# Estimates from a network trained on simulations for possibly hypothetical materials

formula, symmetry, system, functional, WF [eV]
Ba3PtN, P21/m, (10-2) surface, ML-r2SCAN+rVV10, 2.40
YIn4N5, P3m1, (01-11) surface, ML-r2SCAN, 4.24
monoclinic Ba3InGa4 (10-1) surface, C2/m, -, ML-r2SCAN, 2.51
cubic Hf2Zr6C7 (110) surface, Fm-3m, -, ML-r2SCAN, 3.47
orthorhombic Ta2Mn6ReRu4W3 (111) surface, Amm2, -, ML-r2SCAN, 4.26
tetragonal dihafnium sulfide (Hf2S), I4/mmm, (101) slab, ML-r2SCAN, 3.78
orthorhombic CaSb2C2 (001) surface, Fddd, -, ML-r2SCAN, 4.04
Ti2GaAl, P4/mmm, (101) surface, ML-r2SCAN, 4.14